Machine-learning estimates, not calculations

Formula & Functional & Remark & Work of separation [J/m²] \\
\hline
AuCu3-type TmIn$_{3}$ (111) on top of hcp Os (10-11) & ML-r²SCAN+rVV10 & - & 3.7 \\
Fm-3m ScSe(100) on P63/mmc Co(10-10) & ML-r²SCAN+rVV10 & - & 2.6 \\
hexagonal Ni$_{3}$N (0001) on top of trigonal SrZn$_{2}$P$_{2}$ (0001) & ML-r²SCAN+rVV10 & this method failed a lab check: work of separation & 2.4 \\
cubic YH$_{2}$ (111) on top of trigonal PtSe$_{2}$ (0001) & ML-r²SCAN+rVV10 & - & 1.7 \\
hexagonal Pd$_{2}$Si (10-10) on top of tetragonal Zr$_{2}$Ni (101) & ML-r²SCAN+rVV10 & - & 3.9 \\
Sb(0001) on Mo-ended MoB2(0001) (rhombohedral MoB2 structure) & ML-r²SCAN+rVV10 & this method has passed no lab check, and failed one on pairs that react & 2 \\
triclinic HfZrO$_{4}$ (001) [baddeleyite (001)] on top of cubic PrN (100) & ML-r²SCAN+rVV10 & - & 1.9 \\
orthorhombic Pd$_{3}$S (111) on top of orthorhombic BiTi$_{8}$O$_{7}$ (010) & ML-r²SCAN+rVV10 & - & 2.7 \\
bcc Mo (100) on top of cubic BP (100) & ML-r²SCAN+rVV10 & this method failed a lab check: work of separation & 5 \\
tetragonal Ni$_{2}$B (101) on top of fcc Ag (111) & ML-r²SCAN+rVV10 & - & 2.8 \\
bcc W (111) on top of rhombohedral Sr$_{2}$NBr (10-14) & ML-r²SCAN+rVV10 & this method failed a lab check: work of separation & 1.9 \\
Cmc21 Rb2S3(010) on P4/nmm CaHCl(001) & ML-r²SCAN+rVV10 & - & 0.3 \\
P42/mnm IrO2(101) on P-3m1 Ni2In3(10-10) & ML-r²SCAN+rVV10 & - & 2.4 \\
orthorhombic PtGe$_{2}$ (010) on top of cubic Pd$_{3}$Sn (111) & ML-r²SCAN+rVV10 & - & 2.3 \\
P-6m2 MoP(0001) on Pm-3m KMgF3(100) & ML-r²SCAN+rVV10 & this method failed a lab check: work of separation & 1.1 \\
I4/mmm In(101) on Pm-3m KMgF3(110) & ML-r²SCAN+rVV10 & this method failed a lab check: work of separation & 0.3 \\
cubic ZrRu (100) on top of rhombohedral RbYS$_{2}$ (10-11) & ML-r²SCAN+rVV10 & this method failed a lab check: work of separation & 1.3 \\
Pnnm Ti2Se(100) on Pm-3n V3Sb(100) & ML-r²SCAN+rVV10 & - & 3.2 \\
Pnma TiSi(210) on Pnnm FeP2(010) & ML-r²SCAN+rVV10 & this method failed a lab check: work of separation & 2.5 \\
trigonal Ti$_{3}$O (0001) on top of γ′-Cu$_{3}$Al (100) & ML-r²SCAN+rVV10 & - & 4 \\
WC-type MoP (10-10) on top of orthorhombic Zr$_{3}$AlN (001) & ML-r²SCAN+rVV10 & - & 3.4 \\
cubic NiAl (110) on top of perovskite LaLuO$_{3}$ (100) & ML-r²SCAN+rVV10 & this method failed a lab check: work of separation & 1.6 \\
cubic YZn (110) on top of L12 NbIr$_{3}$ (100) & ML-r²SCAN+rVV10 & - & 4.6 \\
trigonal SiO$_{2}$ (10-11) on top of monoclinic MgWO$_{4}$ (11-1) & ML-r²SCAN+rVV10 & - & 1.8 \\
P2/c InNbO4(110) on F-43m BeSe(110) & ML-r²SCAN+rVV10 & - & 1.5 \\
rhombohedral Ni$_{3}$Se$_{2}$ (10-11) on top of half-Heusler VFeSb (100) & ML-r²SCAN+rVV10 & this method failed a lab check: work of separation & 2.3 \\
I-4 Ni3P(101) on Fm-3m Mg2Sn(110) & ML-r²SCAN+rVV10 & this method failed a lab check: work of separation & 2.1 \\
rhombohedral Bi (01-12) on top of TiO$_{2}$ (101) (P4$_{2}$/mnm) & ML-r²SCAN+rVV10 & this method failed a lab check: work of separation & 0.3 \\
hexagonal V$_{2}$AlC (0001) on top of fcc Ac (100) & ML-r²SCAN+rVV10 & - & 2.6 \\
Re (0001) in contact with HfO$_{2}$ (210) (polar orthorhombic hafnia type) & ML-r²SCAN+rVV10 & this method failed a lab check: a work of adhesion's change between two substrates & 1.8 \\
P-3m1 Sb2Te(0001) on Fm-3m CoSi2(110) & ML-r²SCAN+rVV10 & - & 1.3 \\
bcc W (110) on top of tetragonal PdHg (101) & ML-r²SCAN+rVV10 & - & 3.5 \\